# Output of a DFT surrogate for materials that may not exist (not first-principles results)

| Compound | Theory | Work per unit area to rigidly separate the interface [J/m²] |
|---|---|---|
| monolayer SnS2 on In(101) | ML-r²SCAN+rVV10 | 0.6 |
| TiN(110)/PtSe2 monolayer | ML-r²SCAN+rVV10 | 1.7 |
| monolayer SnO on Cu3Au(111) | ML-r²SCAN+rVV10 | 1.2 |
| MoSi2(110)/arsenene monolayer | ML-r²SCAN+rVV10 | 1.4 |
| NbN(100)/MoS2 monolayer | ML-r²SCAN+rVV10 | 1.2 |
| ZrC(100)/InSe monolayer | ML-r²SCAN+rVV10 | 0.5 |
| Zn(10-10)/MoTe2 monolayer | ML-r²SCAN+rVV10 | 0.4 |
| Sn(101)/PtSe2 monolayer | ML-r²SCAN+rVV10 | 0.5 |
| monolayer MoSe2 on Cr(110) | ML-r²SCAN+rVV10 | 1.6 |
| HfSiS/WSSe monolayer (Se side down) | ML-r²SCAN+rVV10 | 0.3 |
| RuO2(110)/phosphorene monolayer | ML-r²SCAN+rVV10 | 2.1 |
| Ag(100)/WS2 monolayer | ML-r²SCAN+rVV10 | 0.7 |